According to ML-r2SCAN, Ti2Ni2In(100) (P4_2/mnm) has an energy of hydrogen adsorption with the regularized-restored SCAN (r²SCAN) functional of -0.90 eV.
According to ML-r2SCAN with HSE06 band edges, a S self-interstitial in Cu3SbS4 (Pmn2_1) (remark: further charges may be stable) has a (0/1-) thermodynamic transition level above the valence band edge of 0.62 eV.